Predictions of a model fitted to DFT for real and hypothetical materials (not first-principles results):

LaLi2 in Fd-3m | ML-DFT-r2SCAN | modulus of rigidity (G): 10.0 GPa
monoclinic Y₂LiSe₃ in C2/m | ML-DFT-r2SCAN | modulus of rigidity (G): 36.9 GPa
ScHfIr2BiTe in I-4 | ML-DFT-r2SCAN | modulus of rigidity (G): 62 GPa
monoclinic Rh₂Pt₂Fe₂InMg₅ in C2/m | ML-DFT-r2SCAN | modulus of rigidity (G): 53 GPa